Output of a DFT surrogate (not first-principles results).

- a-As5Ga13Ge8Se74: ML-HSE (remark: a learned potential made the glass) estimated energy gap excluding band tails 2.04 eV